Machine-learning estimates, not calculations

{"compound": "In(001)/triclinic HfZrO₄(001) [baddeleyite (001)] interface", "method": "ML-r2SCAN+rVV10", "remark": "this method failed a lab check: work of separation", "work of separation [J/m²]": 0.58}
{"compound": "I4/m Zr5Te4(100) on Pna21 CdP2(100)", "method": "ML-r2SCAN+rVV10", "remark": "this method failed a lab check: work of separation", "work of separation [J/m²]": 0.44}
{"compound": "Fd-3m Fe3O4(110) on Pnma AlO2H(100)", "method": "ML-r2SCAN+rVV10", "remark": "this method failed a lab check: work of separation", "work of separation [J/m²]": 1.72}
{"compound": "P63/mmc Pt2Si3(0001) on Pmn21 AgCd2GaS4(010)", "method": "ML-r2SCAN+rVV10", "remark": "this method failed a lab check: work of separation", "work of separation [J/m²]": 1.34}
{"compound": "PrB₆(111)/CrB(010) interface", "method": "ML-r2SCAN+rVV10", "work of separation [J/m²]": 3.41}
{"compound": "F-43m CdTe(110) on P212121 Ag2GeO3(011)", "method": "ML-r2SCAN+rVV10", "work of separation [J/m²]": 1.2}
{"compound": "BiGaO₃(010)/Ca₃Ti₂O₇(110) interface", "method": "ML-r2SCAN+rVV10", "work of separation [J/m²]": 0.66}
{"compound": "P63/mmc Cd(0001) on P6/mmm ScB2(11-20)", "method": "ML-r2SCAN+rVV10", "work of separation [J/m²]": 1.83}